Compound; Space group; Functional; Remark; Highest-frequency Γ mode without LO–TO splitting [cm⁻¹]
F₄FeNi; Cmmm; ML-r2SCAN+U; without LO-TO splitting; 516
C₃Ca₃Nb; Cmcm; ML-r²SCAN; without LO-TO splitting; 915
Cl₂O₂W; Pmc2₁; ML-r2SCAN+rVV10; without LO-TO splitting; 965
NaCaMgAlSi4O12; C2; ML-r²SCAN; without LO-TO splitting; 1088
B₂N₃Ni₂Sc₃; I4/mmm; ML-r²SCAN; without LO-TO splitting; 1024
Ga5As4P; R3m; ML-r2SCAN+rVV10; without LO-TO splitting; 353
Mg₈N₁₆Si₃Sn₄Zr; C2/c; ML-HSE; without LO-TO splitting; 902
As₃Mg₂PTe₂; C2; ML-HSEsol; without LO-TO splitting; 370
Ba₈N₁₀S₅Sr₁₂; R3̄m; ML-r²SCAN; without LO-TO splitting; 467
FO₁₂P₃Sr₅; P1; ML-r²SCAN; without LO-TO splitting; 1086
InNiSTe; I2₁2₁2₁; ML-r2SCAN+rVV10; without LO-TO splitting; 303
Al₂BaMg₂N₄; Cm; ML-HSE; without LO-TO splitting; 759
CeK₂O₃; C2/m; ML-r²SCAN; without LO-TO splitting; 505
As₂Au₂Se₆Tl₂; C2/m; ML-r2SCAN+rVV10; without LO-TO splitting; 297
NaMg6GaS8; Fm-3m; ML-r²SCAN; without LO-TO splitting; 358
AsBiSb₂; Pmn2₁; ML-r2SCAN+rVV10; without LO-TO splitting; 182
YReNSeF2; R-3m; ML-r²SCAN; without LO-TO splitting; 736
BaSe₂; P2₁/m; ML-r2SCAN+rVV10; without LO-TO splitting; 226
As₈Ca₅; C2/m; ML-r2SCAN+rVV10; without LO-TO splitting; 283
GeMg₄O₈Si; F4̄3m; ML-r2SCAN+U; without LO-TO splitting; 840
Na2Al(OH)4Br; P4/nmm; ML-r²SCAN; without LO-TO splitting; 3775
C₆H₄Ag₂AsNO₆; P2₁; ML-r2SCAN+rVV10; without LO-TO splitting; 3421
CuIrO₆Sr₃; C2/c; ML-r²SCAN; without LO-TO splitting; 627
Ca2Mg2Cr9Fe3O21; F-43m; ML-r2SCAN+U; without LO-TO splitting; 700
NpO₆Rb₂Tl; I4/mmm; ML-r²SCAN; without LO-TO splitting; 760
O₇Sn₂V₂; P1̄; ML-r2SCAN+U; without LO-TO splitting; 808
Li₁₄O₁₄Pb₃Rb₂; Immm; ML-r²SCAN; without LO-TO splitting; 664
LuNa(CrO4)2; C2/m; ML-HSE; without LO-TO splitting; 1037
C₃H₅AgP₂O₅; Pnnm; ML-r2SCAN+rVV10; without LO-TO splitting; 3226
YCu2IrF8; Pnnm; ML-r²SCAN; without LO-TO splitting; 553
LaTcO5; P-1; ML-r2SCAN+rVV10; without LO-TO splitting; 945
Cl₅RuSn; C2/c; ML-r²SCAN; without LO-TO splitting; 340